# Estimates from a network trained on simulations (not calculations)

1. P-3m1 La2O3(01-11) on P63/mmc MoTe2(0001): ML-r²SCAN+rVV10 interface dipole -0.27 eV
2. cubic ZnS(110)/trigonal MgAl2C2(10-11) stack: ML-r²SCAN+rVV10 interface dipole 1.24 eV
3. tetragonal Na2HgO2(001)/tetragonal TeO2(100) stack: ML-r²SCAN+rVV10 interface dipole -0.88 eV
4. tetragonal Ti2N(210)/cubic ZnTe(110) stack: ML-r²SCAN+rVV10 interface dipole -0.15 eV
5. Fm-3m SnTe(110) on F-43m GaAs(100): ML-r²SCAN+rVV10 interface dipole -0.34 eV
6. rhombohedral Ni3S2(10-11)/cubic GaAs(100) stack, fit 2: ML-r²SCAN+rVV10 interface dipole -0.23 eV
7. hexagonal Sc2O2S(0001)/monoclinic Ga2O3(100) stack: ML-r²SCAN+rVV10 interface dipole -0.37 eV
8. P-3m1 SrZn2As2(10-11) on R-3m LaSb5O12(10-11): ML-r²SCAN+rVV10 interface dipole -0.54 eV
9. face-centered cubic Al(111)/Nowotny–Juza LiZnP(110) stack: ML-r²SCAN+rVV10 interface dipole 0.57 eV
10. R-3m HgIn(10-14) on P-31m CdAs2O6(10-12), fit 2: ML-r²SCAN+rVV10 interface dipole -1.65 eV
11. rhombohedral InF3(0001)/tetragonal GeO2(110) stack: ML-r²SCAN+rVV10 interface dipole -0.10 eV
12. P-3m1 MgI2(01-11) on R-3c NdAlO3(0001), fit 4: ML-r²SCAN+rVV10 interface dipole 1.31 eV